ML estimates.

compound  symmetry  theory  remark  result
amorphous titanium lanthanum aluminum oxide (Ti0.64La0.28Al0.08O1.82)  -  ML-DFT-r2SCAN  a learned potential made the glass  static dielectric constant 25.7
tetragonal Ag5 Ge1 In1  #123  ML-DFT-r2SCAN  -  predicted band gap 0.00 eV
CaF2  P6/mmm  ML-DFT-r2SCAN  -  static permittivity 9.4
rhombohedral Al3 S6 Y1  #146  ML-DFT-HSE06  -  predicted band gap 3.10 eV
BiMg2V3O12  C2/c  ML-DFT-HSE06  -  predicted band gap 3.18 eV
rhombohedral Mn1 O8 S2 Sr1 (21-34) surface  #148  an ML model of the study of adsorption in HSE06 (starting from r2SCAN's structures)  -  adsorption energy of C by HSE06 4.80 eV
Ho4O4S3  P1  ML-r2SCAN+rVV10  -  energy of formation -3.26 eV/atom
Ga0.5Al0.5As/In0.25Al0.75As0.3125Sb0.6875 interface on In0.375Al0.625As(001)  -  ML-HSE06+SOC  this method failed a lab check  electron barrier from the first layer into the second 0.10 eV